ML-r²SCAN+rVV10 with HSE06 band edges predicts that a film of P4/nmm BaHBr(001) on P-3m1 BaMg2As2(0001) has a ΔEv (BaHBr relative to BaMg2As2) of -2.35 eV.
ML-r²SCAN+rVV10 with HSE06 band edges predicts that a film of Pbcm CaNb2O4(100) on P21/c La2Si2O7(001) has a ΔEv (CaNb2O4 relative to La2Si2O7) of 4.28 eV.